Machine-learning estimates, not calculations

At the ML-r2SCAN+rVV10 level, cubic ThN (100)/tetragonal MnF<sub>2</sub> (100) (remark: this method failed a lab check: work of separation) shows a work of separation of 1.7 J/m^2.